Learned estimates of DFT results (not simulated directly).

- LaPd3 in contact with InGaAs2(110): ML-r2SCAN energy per unit interface area 0.04 J m-2
- Sc5Sn3 in contact with 4H-SiC(0001): ML-r2SCAN energy per unit interface area 1.43 J m-2
- ScNi in contact with AlGaAs2(001): ML-r2SCAN energy per unit interface area -0.39 J m-2
- TiAl in contact with Cd2SeTe(001): ML-r2SCAN energy per unit interface area 0.28 J m-2